Machine-learning estimates, not calculations

Calculations on ε-Ni3N(0001)/cubic NaCl(100) with estimated r2SCAN+rVV10 (remark: this method failed a lab check: work of separation) yield a work of separation of 0.6 J/m².
Calculations on P-3m1 TiTe2(0001) on Fm-3m Rb2Se(110) with estimated r2SCAN+rVV10 (remark: this method failed a lab check: work of separation) yield a work of separation of 0.3 J/m².
With estimated r2SCAN+rVV10, we obtain for C49 HfGe2(001)/cubic Cu3TaS4(100) (remark: this method failed a lab check: work of separation) a work of separation of 1.2 J/m².
Calculations on trigonal SrMg2Sb2(0001)/cubic Ge(110) with estimated r2SCAN+rVV10 yield a work of separation of 0.9 J/m².
Calculations on B2 SmRh(111)/tetragonal Mo5Ge3(110) with estimated r2SCAN+rVV10 yield a work of separation of 3.6 J/m².
With estimated r2SCAN+rVV10, we obtain for tetragonal CuAu(001)/trirutile MgSb2O6(001) (remark: this method failed a lab check: work of separation) a work of separation of 2.6 J/m².
Calculations on cubic MgAu(110)/cubic SiC2N4(110) with estimated r2SCAN+rVV10 (remark: this method failed a lab check: work of separation) yield a work of separation of 0.6 J/m².
Calculations on orthorhombic NbB(010)/CrB-type TaB(111) with estimated r2SCAN+rVV10 yield a work of separation of 5.5 J/m².
Calculations on hexagonal Hf5Ge3(0001)/tetragonal NbP(101) with estimated r2SCAN+rVV10 yield a work of separation of 3.6 J/m².
With estimated r2SCAN+rVV10, we obtain for Pm-3m RuAl(111) on R-3m HgIn(10-14) a work of separation of 3.1 J/m².
Calculations on I4/mcm Nb5Ge3(110) on Pbcn W2C(010) with estimated r2SCAN+rVV10 yield a work of separation of 5.1 J/m².
With estimated r2SCAN+rVV10, we obtain for CsCl-type ErMg(110)/sulvanite-type Cu3VSe4(110) (remark: this method failed a lab check: work of separation) a work of separation of 2.1 J/m².
With estimated r2SCAN+rVV10, we obtain for Fm-3m Cu(111) on P-3m1 SrMg2Bi2(10-11) (remark: this method failed a lab check: work of separation) a work of separation of 1.3 J/m².
With estimated r2SCAN+rVV10, we obtain for Pm-3m ErMg(100) on Fm-3m CaSe(100) (remark: this method failed a lab check: work of separation) a work of separation of 1 J/m².
With estimated r2SCAN+rVV10, we obtain for α-Ga(111)/cubic NiAl(110) a work of separation of 2.3 J/m².
With estimated r2SCAN+rVV10, we obtain for tetragonal CdZnTe2(112) [zincblende (110)]/orthorhombic BaAu2P4(001) a work of separation of 0.7 J/m².
Calculations on the CuZn(110)/NiSi2(110) (fluorite type) interface with estimated r2SCAN+rVV10 (remark: this method has passed no lab check, and failed one on pairs that react) yield a work of separation of 2.7 J/m².
With estimated r2SCAN+rVV10, we obtain for cubic ScSb(100)/monoclinic HfO2(10-1) (remark: this method failed a lab check: work of separation) a work of separation of 1.1 J/m².
With estimated r2SCAN+rVV10, we obtain for orthorhombic SrSn(010)/monoclinic In2Ge2O7(010) (remark: this method failed a lab check: work of separation) a work of separation of 1.9 J/m².
Calculations on face-centered cubic Ag(100)/rhombohedral LiPb(10-11) with estimated r2SCAN+rVV10 yield a work of separation of 1.4 J/m².
Calculations on tetragonal BaSe3(001)/rhombohedral BaGeF6(01-12) with estimated r2SCAN+rVV10 yield a work of separation of 0.6 J/m².
With estimated r2SCAN+rVV10, we obtain for Pnma PtGe(001) on Pnma NiGe(101) a work of separation of 2.2 J/m².
With estimated r2SCAN+rVV10, we obtain for cubic PbTe(100)/hexagonal CdSe(11-20) a work of separation of 0.3 J/m².
Calculations on cubic HfC(100)/tetragonal Cu2ZnSiTe4(001) with estimated r2SCAN+rVV10 (remark: this method failed a lab check: work of separation) yield a work of separation of 1 J/m².
Calculations on hexagonal MgB2(10-11)/tetragonal Ta2Ni(110) with estimated r2SCAN+rVV10 yield a work of separation of 4.7 J/m².
With estimated r2SCAN+rVV10, we obtain for P-31c Ti3O(0001) on R-3m PtCoO2(0001) a work of separation of 8.5 J/m².
With estimated r2SCAN+rVV10, we obtain for orthorhombic SrCaSi(100)/tetragonal Ca4Sb2O(001) a work of separation of 0.9 J/m².
Calculations on rhombohedral Bi4Se3(0001)/tetragonal Mo3B2(100) with estimated r2SCAN+rVV10 yield a work of separation of 2.4 J/m².
Calculations on L12 VRh3(100)/face-centered cubic Ni(100) with estimated r2SCAN+rVV10 yield a work of separation of 5.2 J/m².
With estimated r2SCAN+rVV10, we obtain for rhombohedral TlBiS2(01-12)/cubic GaAs(100) a work of separation of 0.8 J/m².
With estimated r2SCAN+rVV10, we obtain for the Pb(001)/Cu2O(111) (cuprite type) interface (remark: this method failed a lab check: a work of adhesion's change between two substrates) a work of separation of 1.1 J/m².
Calculations on Fm-3m Fe3Si(110) on Pnma PrScO3(001) with estimated r2SCAN+rVV10 (remark: this method failed a lab check: work of separation) yield a work of separation of 1.9 J/m².